Estimates only: a machine-learned model predicted what each named method would give, and no value below is a calculation or measurement. Some random noise has been added.

The entry for a Cu–vacancy defect pair (Cu(i)–v(Si)) in zinc-blende SiGe (ordered mixed crystal) records the estimated HSE06 E_bind (positive means attraction) for neutral defects as 2.8 eV.
The estimated HSE06 pair binding energy for neutral pair from neutral constituents (positive = bound) for La on Si's site next to interstitial Cl in diamond cubic Si (Fd-3m) is 2.1 eV.
Q: What is the estimated HSE06 binding energy (positive if they attract) (between neutral defects) for Se on a lattice site complexed with Nb on a lattice site in diamond-cubic germanium (Fd-3m)? A: about 1.2 eV.
The estimated HSE06 number for the complex binding energy (neutral defects, positive if bound) of the cobalt–ruthenium complex (Co(Si)–Ru(i)) in zinc-blende Si0.5Ge0.5 (F-43m, long-range-ordered alloy) is 2.17 eV.
Result for the Hf-P pair (Hf_i–P_Si) in zinc-blende SiGe (F-43m, ordered alloy structure), estimated HSE06 level, E_bind for neutral defects (energy released on pairing): 0.64 eV.
Based on estimated HSE06, the interstitial trapping energy (energy before capture minus energy after, neutral charge states throughout) for tungsten at an interstitial site held at a vacant site bordered by two C in substitutional positions in elemental silicon is estimated at about 4.3 eV.
System: a complex of the aluminum interstitial and the zinc interstitial in zinc-blende Si₀.₅Ge₀.₅ (F4̄3m, an ordered alloy); functional: estimated HSE06; binding energy of the complex (neutral pair from neutral constituents, positive = bound): 0.80 eV.
For the strontium-calcium pair (Sr_Ge–Ca_Ge) in diamond-cubic Ge, the complex binding energy (neutral pair from neutral constituents, energy cost of separating the pair) at the estimated HSE06 level of theory is 2.3 eV.
Using estimated HSE06, we find that the interstitial binding energy (relative to the existing neutral cluster and a distant neutral interstitial, positive if bound) for the defect in diamond-cubic Ge (Fd-3m) made by adding one copper atom in an interstitial position to a cluster of one Sb substituted next to a vacancy is about 3.2 eV.
For reference, the estimated HSE06 cumulative binding energy for a complex of one vacancy and four Sb on adjoining lattice sites in diamond-cubic Ge (Fd-3m) (remark: all defects neutral) is 6.4 eV.
The estimated HSE06 number for the total neutral-cluster binding energy of the P3GaV cluster in diamond-cubic germanium (Fd-3m, cubic) is 4.7 eV.
The short answer is that the estimated HSE06 sequential binding energy (energy with which the preformed neutral cluster holds one further neutral interstitial) for the defect in Si-I made by adding the chromium interstitial to a cluster of two Te substituted next to a vacancy is 1.3 eV.
For a pair made of an Ag atom occupying a Si lattice site and a vanadium atom occupying a Ge lattice site in zinc blende SiGe (an ordered alloy), we find the estimated HSE06 E<sub>b</sub> (neutral pair from neutral constituents, positive if bound) to be 1.2 eV.
With the estimated HSE06 functional, the E_bind for neutral defects (isolated defects minus complex) for the Tiᵢ-Wᵢ associate in elemental silicon works out to 0.9 eV.
The entry for a single chromium interstitial bound to a monovacancy with one P substituted in its first shell in diamond-cubic Ge (Fd-3m) records the estimated HSE06 trapping energy (energy released when the neutral cluster binds one more neutral interstitial) as 3.7 eV.
For interstitial Li next to interstitial Ni in diamond-cubic Ge (Fd-3m), estimated HSE06 gives the binding energy for neutral pair from neutral constituents (energy released on pairing) as 0.9 eV.
The estimated HSE06 data give the binding energy (positive if they attract) (between neutral defects) for the bromine–chlorine complex (Br_Si–Cl_i) in silicon as 2.32 eV.
We report the estimated HSE06 incremental interstitial binding energy for one iron atom in an interstitial position trapped by a vacant site bordered by four Al in substitutional positions in diamond cubic Si (Fd-3m) (remark: all defects neutral) as about 2.54 eV.
